Surrogate-model predictions

Formula & Functional & Remark & Result \\
\hline
molybdenum monoboride (001) [I4$_1$/amd] on a tantalum diarsenide (20$\bar{1}$) [C2/m] substrate & surrogate r2SCAN+rVV10 & - & separation work 2.3 J m⁻² \\
zinc telluride (110) [F$\bar{4}$3m] on a germanium nitride (10$\bar{1}$0) [P31c] substrate & surrogate r2SCAN+rVV10 & - & separation work 1.4 J m⁻² \\
Si-terminated A15-structured trimolybdenum silicide (110) with a rhodium (111) overlayer & surrogate r2SCAN+rVV10 & this method has passed no lab check, and failed one on pairs that react & ideal work of separation (W$_{sep}$) 4.7 J m⁻² \\
Fe(110) on MoO3(100) (molybdite structure) & surrogate r2SCAN+rVV10 & this method failed a lab check: a work of adhesion's change between two substrates & ideal work of separation (W$_{sep}$) 1.7 J m⁻² \\
platinum digermanide (110) [Pnnm] on a HfIr$_3$ (100) [Pm$\bar{3}$m] substrate & surrogate r2SCAN+rVV10 & - & separation work 4.1 J m⁻² \\
Gd$_2$BiO$_2$ (001) [I4/mmm] on a NaHoS$_2$ (10$\bar{1}$4) [R$\bar{3}$m] substrate & surrogate r2SCAN+rVV10 & this method failed a lab check: work of separation & separation work 1.6 J m⁻² \\
Fd-3m ZrW2(100) on P21/c LaTaO4(100) & surrogate r2SCAN+rVV10 & this method failed a lab check: work of separation & separation work 1.6 J m⁻² \\
LaPb$_3$ (100) [Pm$\bar{3}$m] on a barium tritelluride (001) [P$\bar{4}$2$_1$m] substrate & surrogate r2SCAN+rVV10 & this method failed a lab check: work of separation & separation work 1.2 J m⁻² \\